Predictions of a model fitted to DFT

Mg2SiO4 [Imma] by ML-r2SCAN => ωLO,max at Γ 1017 cm^-1
In4Hg2Te4P4Se7 [P21, #4] by ML-r2SCAN+rVV10 => ωLO,max at Γ 443 cm^-1
Ba2Sr2Cu3Hg3O10 [Pmc21, #26] by ML-r2SCAN => ωLO,max at Γ 663 cm^-1
Ba3Sc(AlO3)3 [R-3, #148] by ML-r2SCAN => ωLO,max at Γ 891 cm^-1
PrScAs2O8 [I41/amd, #141] by ML-r2SCAN => ωLO,max at Γ 941 cm^-1
La2CrO2Te2 [P-1, #2] by ML-r2SCAN => ωLO,max at Γ 525 cm^-1
AlAsO4 (aluminum arsenate) [I41/a, #88] by ML-r2SCAN => ωLO,max at Γ 957 cm^-1
Pb4PdO6 [R-3c, #167] by ML-r2SCAN => ωLO,max at Γ 552 cm^-1
AgGa3As2Se2 [Pmn21] by ML-r2SCAN => ωLO,max at Γ 287 cm^-1
TaOF3 (tantalum oxytrifluoride) [Cmm2, #35] by ML-r2SCAN+rVV10 => ωLO,max at Γ 1007 cm^-1
SrZnAl2S5 [P21] by ML-r2SCAN => ωLO,max at Γ 532 cm^-1
CoCrCl6 [P-1, #2] by ML-r2SCAN+U => ωLO,max at Γ 376 cm^-1
BaCaAsF [P4/nmm, #129] by ML-r2SCAN => ωLO,max at Γ 337 cm^-1
BaY2O4 (barium yttrium oxide) [Pnma, #62] by ML-r2SCAN => ωLO,max at Γ 595 cm^-1
SrLu(ClO4)(OH)2 [P21/m, #11] by ML-r2SCAN+rVV10 => ωLO,max at Γ 3778 cm^-1
Mn3TeO6 (manganese orthotellurate) [R3, #146] by ML-r2SCAN+U => ωLO,max at Γ 688 cm^-1
Cs3PdLa3O8 [C2/m] by ML-r2SCAN => ωLO,max at Γ 553 cm^-1
MnTl6Mo3F17 [C2] by ML-r2SCAN+U => ωLO,max at Γ 552 cm^-1
TiTe2MoSe2O12 [P21/c] by ML-r2SCAN+U => ωLO,max at Γ 927 cm^-1
MgZnO2 [Pmn21] by ML-r2SCAN+rVV10 => ωLO,max at Γ 675 cm^-1
NOF (nitrosyl fluoride) [P21, #4] by ML-r2SCAN+rVV10 => ωLO,max at Γ 1975 cm^-1
Na4ZrTeCl6 [Cccm, #66] by ML-r2SCAN => ωLO,max at Γ 320 cm^-1
BaFe(SO4)2 [P-1, #2] by ML-r2SCAN+U => ωLO,max at Γ 1236 cm^-1
Y16MnW7O48 [P1] by ML-r2SCAN => ωLO,max at Γ 858 cm^-1
BeAuF7 [P-1, #2] by ML-r2SCAN+rVV10 => ωLO,max at Γ 914 cm^-1
Zr2Cu2O7 [C2/c, #15] by ML-r2SCAN => ωLO,max at Γ 781 cm^-1
Cu5O4F [P1, #1] by ML-r2SCAN => ωLO,max at Γ 642 cm^-1
Co3SbSeS3O2 [P-1, #2] by ML-r2SCAN+rVV10 => ωLO,max at Γ 660 cm^-1
DySI [Pmmn, #59] by ML-r2SCAN+rVV10 => ωLO,max at Γ 328 cm^-1
B2Sc4O9 [Pbam, #55] by ML-r2SCAN+U => ωLO,max at Γ 1312 cm^-1
AuFe(PO4)2 [P21/m] by ML-r2SCAN => ωLO,max at Γ 1234 cm^-1
LiBiBe2F8 [I422, #97] by ML-r2SCAN => ωLO,max at Γ 936 cm^-1